A fitted model's guesses for known or invented materials (not first-principles results).

[ML-r2SCAN] Bi2In(AsO4)3 (space group Imma): B0 = 112 GPa
[ML-r2SCAN] PtIr2Te6 (space group C2/m): αV/3 at 300 K = 9 10⁻⁶/K
[ML-r2SCAN] amorphous SiO2/HfO2 with a mixed-oxide dipole layer (75% Nb, 25% Ge) (remark: a learned potential made the glass; this method failed a lab check; the HfO2 is largely crystalline): Vth change = -0.19 V
[ML-HSE06] monoclinic C15H14IN2O3Mg (space group Pc, #7): estimated VBM–CBM gap = 3.2 eV
[ML-r2SCAN] a-(SiO2)0.658(Y2O3)0.228(Ta2O5)0.114 (remark: a learned potential made the glass): formation energy E_f = -3.2 eV atom⁻¹
[ML-PBEsol] trigonal YSiS (space group P3m1, #156): estimated VBM–CBM gap = 0.0 eV
[ML-r2SCAN] molybdenum, dilute-limit Ge incorporation: enthalpy of solution from the pure element = 0.0 eV
[ML-r²SCAN+rVV10] a-Ti66In11Se23 (remark: a learned potential made the glass): density = 5.3 g/cm3
[ML-r²SCAN+rVV10] tetragonal BeGe2P2 (space group P-4m2, #115): formation enthalpy = -0.2 eV atom⁻¹
[ML-r²SCAN on a learned potential's paths] tetragonal Zn3Ge (space group P4/nmm, #129), V_Zn migration, path: the easiest: migration energy = 0.2 eV
[ML-HSE06] triclinic ordered In0.5Al1.5Te3(100) surface (space group P1, #1), from the bulk band edges: ionization potential (IP) = 6.0 eV
[ML-r²SCAN+rVV10] I41md NbP(001)/Fd-3m Si(100), lattice match 4 (remark: this method failed a lab check): work per unit area to separate the interface into two free surfaces = 3.6 J/m2
[ML-r2SCAN] LaAlSiO5 (space group Pnma): formation enthalpy = -3.4 eV atom⁻¹
[ML-r²SCAN+rVV10] P-3m1 HfS2(0001)/P-4m2 HgCdTe2(001) [zincblende (100)] (remark: this method failed a lab check): work per unit area to separate the interface into two free surfaces = 0.2 J/m2
[ML-r2SCAN] tetragonal Hf19Tl6Zn2C11 (space group P42/mcm, #132): unscreened plasma frequency = 2.9 eV
[ML-r2SCAN] trigonal CdBe25Te26 (space group P3, #143): r2SCAN electronic dielectric constant = 6.9